Estimates, from a fitted model

# ML-estimated highest phonon frequency ω_max [cm⁻¹]
Sn5AlF13: 613
Y6ZrN4Cl10: 554
Ba2NaClO6: 843
LiB3Rb4S7: 1076
BaCdBi2: 122
DyCu(AsS3)2: 403
Hf2SnS6: 340
ZrPdO4: 726
Mg0.89Ni0.11Fe2O4: 679
Li5CoPt2F16: 637
EuBr3: 183
Ca2CuO2F2: 609
K3La2Ga2RuO9: 741
CdSnTe1.7Se1.3: 216
AgGeNO: 918
Ni2CuCrO6: 851